Learned estimates of DFT results (not first-principles results):

[ML-r²SCAN] orthorhombic Rh₂Al₂GeSi in Pnma: predicted bandgap energy = 0.00 eV
[an ML model of the study of adsorption in HSE06+D4 (starting from r²SCAN's structures)] YZrZn4 in Pmmm, (012) surface: energy of adsorption of CO from the D4-corrected HSE06 hybrid functional = -2.22 eV